About these data: all values are estimated by a machine-learned model of the named method and are neither calculated nor measured. Some random noise has been added.

As for a film of In (101) on Al-terminated AlB2 (0001) with chlorine at a dose of 1.3e15 cm^-2 at the interface (remark: not checked against measurements), the relaxed film-substrate work of separation with ML-estimated r2SCAN meta-GGA comes out at about 0.0 J/m².
The predicted relaxed work of separation for the interface between Sb (0001) and Ta-terminated Ta2N (10-11) containing an amount of nitrogen equivalent to 1.11 ML (remark: this method has passed no lab check, and failed one on pairs that react), using ML-estimated r2SCAN+rVV10, is about 0.7 J/m².
Next is the interface between Ir (111) and Sr-terminated SrHfO3 (010) containing a sheet density of 1.0e15 phosphorus atoms per cm² (remark: not checked against measurements), where ML-estimated r2SCAN meta-GGA puts the separation energy per unit area (after relaxation, impurity kept on the side that minimizes the energy) at 0.34 J/m².
ML-estimated r2SCAN+rVV10 | the Sn (100)/VN (001) boundary decorated with 8.0 oxygen atoms per square nanometre (remark: this method has passed no lab check, and failed one on pairs that react) | relaxed adhesion energy (work per area to split the interface, minimized over which surface keeps the impurity) | about 1.4 J/m²
In this work, the relaxed work of separation (impurity left on the energetically preferred surface) for Rh (001) deposited over boron at 9.4 atoms per nm² on B-terminated NbB2 (0001) (remark: this method has passed no lab check, and failed one on pairs that react) at the ML-estimated r2SCAN+rVV10 level is 2.82 J/m².
Q: What is the ML-estimated r2SCAN+rVV10 relaxed separation work (lower of the values for leaving the impurity on the film or on the substrate) for the In (101)/NbB (010) interface with oxygen at a coverage of 1/4 ML (remark: this method has passed no lab check, and failed one on pairs that react)? A: about 2.7 J/m².
Modelling a layer of Fe (110) on a substrate of Ni2B (101) with 9.4 atoms/nm² of silicon sandwiched between them (remark: this method has passed no lab check, and failed one on pairs that react) with ML-estimated r2SCAN+rVV10, one finds that the relaxed separation work is 4.0 J/m².
For the relaxed separation work (lower of the values for leaving the impurity on the film or on the substrate) of a layer of AgMg (110) on a substrate of Mg-terminated MgB2 (0001) with boron at a coverage of 1 ML sandwiched between them (remark: not checked against measurements), ML-estimated r2SCAN meta-GGA yields 1.59 J/m².
The short answer is that the ML-estimated r2SCAN+rVV10 film-substrate work of separation (including relaxation, with the impurity remaining on the surface where it is more stable) for the Mo (110)/TaN-terminated Ta2N (10-11) interface after the addition of hydrogen at a dose of 1.1e15 cm^-2 (remark: this method has passed no lab check, and failed one on pairs that react) is 2.4 J/m².
When the Sn (100)/HfSi2 (111) interface with oxygen impurities at 7.0e14 cm⁻² (remark: this method has passed no lab check, and failed one on pairs that react) is treated with ML-estimated r2SCAN+rVV10, the work of adhesion (energy per area to part the interface into relaxed surfaces, leaving the impurity where the energy is lower) is 0.71 J/m².
We report the ML-estimated r2SCAN meta-GGA relaxed interfacial work of separation for Pd (111) on ZnO (10-10) with boron at 0.27 monolayer coverage between them (remark: not checked against measurements) as 2.2 J/m².
Q: What is the ML-estimated r2SCAN meta-GGA relaxed separation energy per unit area for the Co (0001)/N-terminated MoN (11-20) junction incorporating a sheet density of 4.5e14 boron atoms per cm² (remark: not checked against measurements)? A: about 3.21 J/m².
For the relaxed adhesion energy (work per area to split the interface, minimized over which surface keeps the impurity) of the Ag (001)/tetragonal zirconia-structured ZrO2 (001) boundary decorated with 7.7 fluorine atoms per square nanometre (remark: this method failed a lab check: a work of adhesion's change between two substrates), ML-estimated r2SCAN+rVV10 yields 1.3 J/m².
Within the ML-estimated r2SCAN meta-GGA approximation, the work of adhesion (energy per area to part the interface into relaxed surfaces, leaving the impurity where the energy is lower) for W (110)/La2SiO5 (-101) with phosphorus at 3.5 atoms per nm² between film and substrate (remark: not checked against measurements) takes the value 0.3 J/m².
